Compound, Theory, Remark, Refractive index at 633 nm
amorphous Sb52Hf48 oxide, ML-r²SCAN with HSE06's shift, a learned potential made the glass; this method failed a lab check, 2.056
amorphous Lu61Ti20Ga19 oxide, ML-r²SCAN with HSE06's shift, a learned potential made the glass; this method failed a lab check, 2.033
"a-P–Si–O–N (20 at.% P, 10.8 at.% Si, 64.4 at.% O and 4.8 at.% N)", ML-r²SCAN with HSE06's shift, a learned potential made the glass; this method failed a lab check, 1.543
amorphous As60La34Al6 oxide, ML-r²SCAN with HSE06's shift, a learned potential made the glass; this method failed a lab check, 1.860
a-Zr15.6Al12.4Hf7.4O64.6, ML-r²SCAN with HSE06's shift, a learned potential made the glass; this method failed a lab check, 2.026
a-In15.8Ge11.5Hf4.7Si4O64, ML-r²SCAN with HSE06's shift, a learned potential made the glass; this method failed a lab check, 1.911
amorphous Zr50Ge29La21 oxide, ML-r²SCAN with HSE06's shift, a learned potential made the glass; this method failed a lab check, 2.027
a-Zr19.4La12Ge3.9O64.7, ML-r²SCAN with HSE06's shift, a learned potential made the glass; this method failed a lab check, 2.086
a-Ge24.7Ti8.7O66.7, ML-r²SCAN with HSE06's shift, a learned potential made the glass; this method failed a lab check, 1.770
a-Nb19.4Ti5.9Ta4.1O70.6, ML-r²SCAN with HSE06's shift, a learned potential made the glass; this method failed a lab check, 2.194
a-Si25.8B4.5Al4.5O65.2, ML-r²SCAN with HSE06's shift, a learned potential made the glass; this method failed a lab check, 1.472
"a-LaH (atomic ratio La:H = 58:42, 2.073 g/cm3)", ML-r²SCAN with HSE06's shift, a learned potential made the glass; this method failed a lab check, 2.328
a-B17.5Al11Si9.5O61.9, ML-r²SCAN with HSE06's shift, a learned potential made the glass; this method failed a lab check, 1.502
a-Si24.8Pb12.8O62.4, ML-r²SCAN with HSE06's shift, a learned potential made the glass; this method failed a lab check, 1.768
a-Zr17.1Al13.5Hf5O64.4, ML-r²SCAN with HSE06's shift, a learned potential made the glass; this method failed a lab check, 2.021
"a-Zr–W–O–N (27.2 at.% Zr, 8.6 at.% W, 32.1 at.% O and 32.1 at.% N)", ML-r²SCAN with HSE06's shift, a learned potential made the glass; this method failed a lab check, 2.576
a-Ta0.58Al0.42O2.08, ML-r²SCAN with HSE06's shift, a learned potential made the glass; this method failed a lab check, 1.933
"a-AlSiBN (atomic ratio Al:Si:B:N = 34:36:11:19, 2.743 g/cm3)", ML-r²SCAN with HSE06's shift, a learned potential made the glass; this method failed a lab check, 3.40
a-Si16.8Mg11.7Al10.5O61, ML-r²SCAN with HSE06's shift, a learned potential made the glass; this method failed a lab check, 1.582
a-La12.4Ge9.1Hf9.1Al5.8O63.6, ML-r²SCAN with HSE06's shift, a learned potential made the glass; this method failed a lab check, 1.931
amorphous Si65Al21Y14 oxynitride with 50% N, ML-r²SCAN with HSE06's shift, a learned potential made the glass; this method failed a lab check, 1.874
"a-La–Zr–O–N (35.1 at.% La, 4.8 at.% Zr, 55.9 at.% O and 4.2 at.% N)", ML-r²SCAN with HSE06's shift, a learned potential made the glass; this method failed a lab check, 2.152
a-Zn41In7.2O51.8, ML-r²SCAN with HSE06's shift, a learned potential made the glass; this method failed a lab check, 2.135
amorphous Hf52Al32H16 oxide, ML-r²SCAN with HSE06's shift, a learned potential made the glass; this method failed a lab check, 1.943
a-Zn30.6Sn5.8Ga4.9In3.6O55.1, ML-r²SCAN with HSE06's shift, a learned potential made the glass; this method failed a lab check, 2.059
a-Ti28.8Lu3.8Y1.7O65.8, ML-r²SCAN with HSE06's shift, a learned potential made the glass; this method failed a lab check, 2.354
"a-Hf–Ca–Al–O–N (29.5 at.% Hf, 5.2 at.% Ca, 2.6 at.% Al, 52.1 at.% O and 10.7 at.% N)", ML-r²SCAN with HSE06's shift, a learned potential made the glass; this method failed a lab check, 2.142
amorphous Si72La12B9Te7 oxynitride with 22% N, ML-r²SCAN with HSE06's shift, a learned potential made the glass; this method failed a lab check, 1.717
"a-Al–O–N (40.6 at.% Al, 56.4 at.% O and 3 at.% N)", ML-r²SCAN with HSE06's shift, a learned potential made the glass; this method failed a lab check, 1.694
amorphous Si76H16N8 at 2.341 g/cm³, ML-r²SCAN with HSE06's shift, a learned potential made the glass; this method failed a lab check, 3.89
"a-Al–Si–O–N (19.9 at.% Al, 18.4 at.% Si, 51.8 at.% O and 9.9 at.% N)", ML-r²SCAN with HSE06's shift, a learned potential made the glass; this method failed a lab check, 1.663
a-Te26.7Ti4.1Al3O66.2, ML-r²SCAN with HSE06's shift, a learned potential made the glass; this method failed a lab check, 2.144